Estimated by a model fitted to DFT

theta-Al2O3, nearest-neighbour configuration of the S_O substitutional defect and the Cd-on-Al substitution | surrogate HSE06 (remark: shallow levels aren't counted) | transition level for 0/-1 relative to the VBM: 2.1 eV
monoclinic ZrO2, Lu occupying one Zr site next to one Ta atom in place of a host Zr atom | estimated HSE06 (remark: shallow levels aren't counted) | +1/0 thermodynamic level (from VBM): 0.34 eV
HfZrO4 (Pc), interstitial Be beside Cu at a Hf site, an ordered alloy | surrogate HSE06 (remark: shallow levels aren't counted) | 0/-1 ionization level above the VBM: 2.31 eV
HfO2 (Pca21), Sc on the Hf sublattice paired with substitutional W on the Hf site at nearest-neighbour distance | estimated HSE06 (remark: shallow levels aren't counted) | transition level above valence band (+1/0): 3.18 eV
ZrSiO4 (I41/amd), As on Zr's site next to interstitial Cu | surrogate HSE06 (remark: shallow levels aren't counted) | E(+2/0) − E_VBM: 3.07 eV
crystalline InGaZnO4, with Ga and Zn ordered in rows, complex of an interstitial O atom and a vacant Zn site at nearest-neighbour separation | ML-HSE06 (remark: shallow levels aren't counted) | transition level for -1/-2 relative to the VBM: 2.01 eV
hexagonal GeO2, interstitial Cu atom with the P_O substitutional defect as its nearest neighbour | ML-estimated HSE06 (remark: shallow levels aren't counted) | +1/0 level, VBM-referenced: 2.7 eV
bixbyite In2O3 (Ia-3), one Ti atom in place of a host In atom directly beside Re substituting for In | surrogate HSE06 (remark: shallow levels aren't counted) | +5/+4 thermodynamic level (from VBM): 1.04 eV
β-Si3N4, Be-on-Si substitution with P on the N sublattice as its nearest neighbour | ML-estimated HSE06 (remark: shallow levels aren't counted) | transition level above valence band (+3/+2): 0.74 eV
sinoite (Si2N2O), La on Si's site next to a vacancy of N | estimated HSE06 (remark: shallow levels aren't counted) | transition level above valence band (+2/0): 1.32 eV
MgO (Fm-3m), substitutional Li on the Mg site and substitutional Ba on the Mg site side by side | ML-predicted HSE06 (remark: shallow levels aren't counted) | ε(+1/0) − E_V: 0.54 eV
4H-SiC, one Mg atom in place of a host Si atom in the first coordination shell of N at an interstitial site | surrogate HSE06 (remark: shallow levels aren't counted) | energy of the 0/-1 transition above the valence band top: 1.27 eV
low quartz (SiO2), P_O-V_O complex | estimated HSE06 (remark: shallow levels aren't counted) | transition level above valence band (+3/+2): 0.49 eV
antiferrodistortive SrTiO3, Hf substituting for Ti next to S substituting for O | ML-estimated HSE06 (remark: shallow levels aren't counted) | ε(+4/+2) referenced to the valence band edge: 1.28 eV
wurtzite GaN (P63mc), Si on N's site next to Y on Ga's site | surrogate HSE06 (remark: shallow levels aren't counted) | E(0/-1) − E_VBM: 1.75 eV
diamond-cubic Ge (Fd-3m), nearest-neighbor pair of a Na interstitial and Te in place of one Ge atom | ML-estimated HSE06 (remark: shallow levels aren't counted) | transition level above valence band (+3/+1): 0.41 eV
HfSiO4 (I41/amd), N on O's site next to Zn on Hf's site | ML-predicted HSE06 (remark: shallow levels aren't counted) | ε(+4/+3) referenced to the valence band edge: 0.38 eV
CuAu-I ordered InGaAs2 (P-4m2), Be_In-K_In complex, an ordered alloy | ML-estimated HSE06 (remark: shallow levels aren't counted) | transition level for 0/-1 relative to the VBM: 0.11 eV
wurtzite ZnO, O on Zn's site next to Sb on Zn's site | ML-HSE06 (remark: shallow levels aren't counted) | transition level above valence band (+2/+1): 1.24 eV
zinc-blende SiGe, C_i-Ni_i complex, an ordered alloy | ML-predicted HSE06 (remark: shallow levels aren't counted) | thermodynamic 0/-1 level above the valence band: 0.8 eV
CaF2 (Fm-3m), Hf at a site normally held by Ca as a nearest neighbour of the Al-on-Ca substitution | surrogate HSE06 (remark: shallow levels aren't counted) | location of ε(+1/0) above the valence band edge: 8.43 eV
fluorite CeO2, Mg_Ce-V_Ce complex | ML-predicted HSE06 (remark: shallow levels aren't counted) | location of ε(-1/-2) above the valence band edge: 1.36 eV
bulk hexagonal BN, Mo on B's site next to a vacancy of N | ML-predicted HSE06 (remark: shallow levels aren't counted) | energy of the +2/+1 transition above the valence band top: 1.34 eV
rhombohedral LaAlO3, Be on La's site next to a vacancy of Al | estimated HSE06 (remark: shallow levels aren't counted) | +2/+1 ionization level above the VBM: 0.43 eV